Crystal & Space group & Functional & Vibrational free energy F$_{vib}$ at T = 50 K [meV/atom] \\
\hline
SrZn$_{2}$MoN$_{4}$ & I$\bar{4}$2d, #122 & ML-r2SCAN & 62.9 \\
OIr$_{2}$ & P6$_{3}$/mmc, #194 & ML-r2SCAN & 45.1 \\
ZrPTe$_{4}$ & C2/m, #12 & ML-r²SCAN+rVV10 & 23.1 \\
Ba$_{3}$CaTi$_{3}$Fe$_{3}$PdO$_{15}$ & R$\bar{3}$c, #167 & ML-r2SCAN & 58.7 \\
ZrNi2P2 & I4/mmm & ML-r2SCAN & 41.9 \\
InCaMgSiAs & C2/c, #15 & ML-r²SCAN+rVV10 & 32.2 \\
Y$_{2}$CaGeO$_{6}$ & R$\bar{3}$, #148 & ML-r2SCAN & 63.8 \\
LiCdP & F$\bar{4}$3m, #216 & ML-r²SCAN+rVV10 & 39.0 \\
KPrSiSe4 & P21 & ML-r²SCAN+rVV10 & 28.4 \\
InGeNbO$_{6}$ & P4$_{2}$nm, #102 & ML-r2SCAN & 71.2 \\
Na$_{2}$CN$_{2}$ & C2/m, #12 & ML-r2SCAN & 85.6 \\
Th$_{2}$N$_{2}$S & P$\bar{3}$m1, #164 & ML-r2SCAN & 49.6 \\
Co3Te2 & Cmcm & ML-r2SCAN & 26.6 \\
Fe$_{2}$Te$_{9}$W$_{6}$S$_{5}$ & R$\bar{3}$, #148 & ML-r²SCAN+rVV10 & 33.3 \\
Cu$_{2}$CdGeS$_{4}$ & I$\bar{4}$2m, #121 & ML-r2SCAN & 36.3 \\
Ca(BF$_{4}$)$_{2}$ & P4$_{2}$/m, #84 & ML-r2SCAN & 82.4 \\
KNaCa$_{2}$P$_{2}$O$_{8}$ & Cc, #9 & ML-r2SCAN & 78.2 \\
AgGaCr$_{4}$Se$_{8}$ & F$\bar{4}$3m, #216 & ML-r2SCAN & 31.6 \\
C$_{8}$H$_{12}$I$_{4}$ & P2$_{1}$/c, #14 & ML-r²SCAN+rVV10 & 199.3 \\
CaPd$_{2}$Si$_{2}$ & I4/mmm, #139 & ML-r2SCAN & 36.3 \\
LiGaI4 & P21/c & ML-r²SCAN+rVV10 & 17.9 \\
TiTa4Nb5 & P4/mmm & ML-r2SCAN & 25.1 \\
CuIrF$_{6}$ & R$\bar{3}$, #148 & ML-r2SCAN & 53.4 \\
Ag$_{2}$Al$_{2}$TeS$_{3}$ & C2, #5 & ML-r2SCAN & 36.6 \\
orthorhombic perovskite YInO$_{3}$ & - & ML-r²SCAN+U & 57.7 \\
Ba$_{7}$RaSr$_{2}$S$_{10}$ & P2, #3 & ML-r2SCAN & 24.2 \\
CuSbP2 & I-42d & ML-r²SCAN+rVV10 & 39.1 \\
BPdC$_{3}$O$_{4}$F$_{6}$ & Ibam, #72 & ML-r²SCAN+rVV10 & 102.0 \\
BeSnSbAs & I2$_{1}$2$_{1}$2$_{1}$, #24 & ML-r²SCAN+rVV10 & 39.7 \\
SrZnSi$_{2}$ & Pnma, #62 & ML-r2SCAN & 35.6 \\
Si2H10CdCl4N2 & P3m1 & ML-r²SCAN+rVV10 & 178.1 \\
K2Cd3F8 & C2/m & ML-r2SCAN & 36.6 \\